# Neural-network predictions for materials that may not exist

an ML model of a dielectric-dependent hybrid+SOC run on junction between β-Al0.5In0.25Ga1.25O3 and β-(AlxGa1−x)2O3 (x = 0.75) grown on β-Al0.75In0.5Ga0.75O3(−201) (remark: this method failed a lab check) finished: CBO (β-Al1.5Ga0.5O3 relative to β-Al0.5In0.25Ga1.25O3) = 0.82 eV